Neural-network predictions

crystal, symmetry, case, method, remark, result
InGe2C6Br6 (0001) surface, No. 164, -, ML-r²SCAN, -, work function 5.12 eV
In2GaAg3Te6, No. 122, Ga self-interstitial, ML-r2SCAN with HSE06 band edges, further charges may be stable, transition level above valence band (+1/0) 0.98 eV
Sr3Ca3In2Sb6, Pnma, -, ML-r2SCAN+rVV10, -, mean electron effective mass 0.31 m_e
Mg2ZnN2 (105) surface, No. 139, -, ML-r²SCAN, -, ionization energy 4.15 eV
La4IrCu3, No. 25, -, ML-r²SCAN, -, shear modulus 12.9 GPa
TlNiCoVO6, C2, -, ML-r2SCAN+U, -, bulk modulus 84 GPa
RaSiRuO5, No. 15, -, ML-r²SCAN, -, mean electron effective mass 1.54 m_e
Sc2SnSb, No. 166, -, ML-r²SCAN, -, formation energy -0.81 eV/atom